ML-r2SCAN+rVV10 gives Ba2SiSb4S10 in Cm (at 300 K) a lattice thermal conductivity of 0.58 W/(m K). ML-r2SCAN meta-GGA gives Y2Sc4O9 (yttrium scandium oxide) in Cc (at 300 K) a lattice thermal conductivity of 4.6 W/(m K). ML-r2SCAN+U predicts that GeNi2O14P4 in P31m (at 300 K) has a lattice thermal conductivity of 3.9 W/(m K). ML-r2SCAN+U predicts that K3Cr2Ni3Au5F32 in P-31c (at 300 K) has a lattice thermal conductivity of 0.95 W/(m K). ML-r2SCAN+rVV10 gives La3LiSnSe7 in P63 (at 300 K) a lattice thermal conductivity of 1.29 W/(m K). ML-r2SCAN meta-GGA gives Cu2MoO4 (copper molybdenum oxide) in P-1 (at 300 K) a lattice thermal conductivity of 1.12 W/(m K). ML-r2SCAN meta-GGA predicts that BO9Sm3W in P6_3 (at 300 K) has a lattice thermal conductivity of 2.83 W/(m K). ML-r2SCAN+U gives AlNbO4 (aluminum niobium oxide) in I4_1md (at 300 K) a lattice thermal conductivity of 6.2 W/(m K). ML-r2SCAN meta-GGA predicts that MgCd2O3 in Cmc21 (at 300 K) has a lattice thermal conductivity of 9.1 W/(m K). ML-r2SCAN meta-GGA gives Na2SiO3 in Cmc21 (at 300 K) a lattice thermal conductivity of 5.7 W/(m K). ML-r2SCAN+rVV10 gives SnMgTe2 in R3m (at 300 K) a lattice thermal conductivity of 2.01 W/(m K). ML-r2SCAN meta-GGA gives SrAgP (strontium silver phosphide) in Pnma (at 300 K) a lattice thermal conductivity of 1.65 W/(m K). ML-r2SCAN meta-GGA predicts that ordered Al2.5Ga2.5Te3As3 in P2/c (at 300 K) has a lattice thermal conductivity of 6.9 W/(m K). ML-r2SCAN+rVV10 predicts that Y5NaSe8 (yttrium sodium selenide) in F-43m (at 300 K) has a lattice thermal conductivity of 2.37 W/(m K). ML-r2SCAN meta-GGA predicts that AlCa2Cl2KSe3 in R32 (at 300 K) has a lattice thermal conductivity of 0.94 W/(m K). ML-r2SCAN+U gives Ni2O14P4Si in C2/c (at 300 K) a lattice thermal conductivity of 2.94 W/(m K). ML-r2SCAN meta-GGA gives H6O8SeSi in I4_1/amd (at 300 K) a lattice thermal conductivity of 2.30 W/(m K). ML-r2SCAN+U gives Cu2Fe2O13Sr2Y4 in C2/c (at 300 K) a lattice thermal conductivity of 2.35 W/(m K). ML-r2SCAN+rVV10 gives ClNZr in R-3m (at 300 K) a lattice thermal conductivity of 15.1 W/(m K). ML-r2SCAN meta-GGA predicts that Pr2SnHfO6 (praseodymium tin hafnium oxide) in P2_1/c (at 300 K) has a lattice thermal conductivity of 2.26 W/(m K). ML-r2SCAN+U predicts that Sc2In4Pt6O21 (scandium indium platinum oxide) in C2/c (at 300 K) has a lattice thermal conductivity of 11.7 W/(m K). ML-r2SCAN+rVV10 predicts that RbMgSb (rubidium magnesium antimonide) in P4/nmm (at 300 K) has a lattice thermal conductivity of 3.22 W/(m K). ML-r2SCAN+U gives Bi6NO13TaU in R-3 (at 300 K) a lattice thermal conductivity of 1.39 W/(m K). ML-r2SCAN meta-GGA gives Sr3Ti2O7 (strontium titanium oxide) in Fmm2 (at 300 K) a lattice thermal conductivity of 4.0 W/(m K). ML-r2SCAN+rVV10 gives Ca3MgCdTe5 (calcium magnesium cadmium telluride) in P1 (at 300 K) a lattice thermal conductivity of 1.16 W/(m K). ML-r2SCAN+rVV10 gives BaHgSe (barium mercury selenide) in P6_3/mmc (at 300 K) a lattice thermal conductivity of 1.02 W/(m K). ML-r2SCAN+rVV10 gives Cs2P2S6 in Immm (at 300 K) a lattice thermal conductivity of 0.84 W/(m K). ML-r2SCAN meta-GGA predicts that GeSrTe2 in Pm (at 300 K) has a lattice thermal conductivity of 2.43 W/(m K). ML-r2SCAN+rVV10 predicts that ordered Cs2.25K0.75AsSe3 in P2_13 (at 300 K) has a lattice thermal conductivity of 0.37 W/(m K). ML-r2SCAN meta-GGA gives CuO2SSr2 in P4/mmm (at 300 K) a lattice thermal conductivity of 6.5 W/(m K). ML-r2SCAN+rVV10 predicts that Ba3In2As4 in P212121 (at 300 K) has a lattice thermal conductivity of 0.98 W/(m K). ML-r2SCAN meta-GGA predicts that KVO3 (potassium vanadium oxide) in Pbcm (at 300 K) has a lattice thermal conductivity of 1.34 W/(m K).